{"compound": "calcium titanium rhodium silicide Ca₂TiRh₃Si₃", "space_group": "Amm2, No. 38", "method": "ML-r2SCAN", "longitudinal sound velocity [km s⁻¹]": 6.15}
{"compound": "Sc-Zr-Ru compound Sc₂ZrRu", "space_group": "Imm2, No. 44", "method": "ML-r2SCAN", "minimum unscreened ħω_p over polarizations [eV]": 3.15}
{"compound": "CdHg2Te3", "space_group": "Cc", "method": "ML-r2SCAN+rVV10 and r2SCAN", "(e31,f²/ε)_max [GPa]": 0.07}
{"compound": "Ge₄Bi₂As", "space_group": "I4/mmm, No. 139", "method": "ML-r2SCAN", "resistivity–mean free path product along the best axis [×10⁻¹⁶ Ω m²]": 10.3}
{"compound": "Ba14TiCrGe15Rh7", "space_group": "P3", "method": "ML-r2SCAN", "plasma frequency along the direction where it is lowest [eV]": 0.68}
{"compound": "Pd-Au-Sn compound Pd₃Au₂Sn₂", "space_group": "C2/m, No. 12", "method": "ML-r2SCAN", "ε2^inter(1.25 eV)": 21.9}
{"compound": "indium chloride InCl₃", "space_group": "C2/m, No. 12", "method": "ML-r2SCAN", "r2SCAN band gap without spin-orbit coupling [eV]": 4.13}
{"compound": "strontium titanium oxide Sr₃TiO₅", "space_group": "P4̄3m, No. 215", "method": "ML-r2SCAN", "Fröhlich coupling constant α for electrons": 2.97}
{"compound": "Sc-Ga-Ir-Pt compound Sc₁₁Ga₂Ir₆Pt₁₀", "space_group": "Pm, No. 6", "method": "ML-r2SCAN", "DOS at EF [per eV per atom]": 0.381}
{"compound": "Na-Ag compound NaAg₂", "space_group": "P6₃/mmc, No. 194", "method": "ML-r2SCAN", "small-sphere absorption in water over the 400–700 nm range [μm²/μm³]": 33.7}
{"compound": "rubidium francium aluminum antimonide Rb₂FrAlSb₂", "space_group": "Ibam, No. 72", "method": "ML-r2SCAN+rVV10 shifted to the HSE06 gap", "absorption threshold for vertical transitions at α = 10 μm⁻¹ [eV]": 2.08}
{"compound": "MgZn₂SiNiO₇", "space_group": "Cm, No. 8", "method": "ML-r2SCAN", "energy separation between the two lowest conduction bands [eV]": 0.43}
{"compound": "TiRuZn2", "space_group": "F-43m", "method": "ML-r2SCAN", "fraction of incident sunlight absorbed by an opaque specimen [%]": 44.0}
{"compound": "MgPtZn2", "space_group": "I4/mmm", "method": "ML-r2SCAN", "T_vis of a 10 nm film [%]": 20.5}
{"compound": "YTi3O6", "space_group": "P-1", "method": "ML-r2SCAN", "magnetization M [μB/atom]": 0.001}
{"compound": "Sc₅Ni₁₀Se₄O₆", "space_group": "C2/m, No. 12", "method": "ML-r2SCAN", "reflectivity for light of wavelength 650 nm [%]": 40.4}